Predictions of a model fitted to DFT for materials that may not exist (not calculations)

formula & functional & estimated band gap E_g [eV] \\
\hline
β-Cs2I4O11 & ML-DFT (r2SCAN) & 3.56 \\